{"formula": "Sb2S6O21", "sg": "P-1", "xc": "ML-r2SCAN and r2SCAN+rVV10", "high-frequency dielectric constant": 2.87}
{"formula": "BeGaAlSe4", "sg": "P2/m", "xc": "ML-r²SCAN", "clamped-ion permittivity ε_∞ computed with the r2SCAN functional": 6.02}